Surrogate-model predictions

estimated r2SCAN+rVV10 gives Sn(100) grown on Ba3As2O8(0001) (remark: this method failed a lab check: work of separation) an interface separation energy of 0.32 J m⁻². estimated r2SCAN+rVV10 gives W(110) on ZnF2(110) (remark: this method failed a lab check: a work of adhesion's change between two substrates) a work of interfacial separation per unit area of 0.93 J m⁻². estimated r2SCAN+rVV10 predicts that ScPt3(100) grown on Mo2B(001) has an interface separation energy of 5.59 J m⁻². estimated r2SCAN+rVV10 predicts that BaSiO3(001) grown on RuAs2(010) has an interface separation energy of 0.48 J m⁻².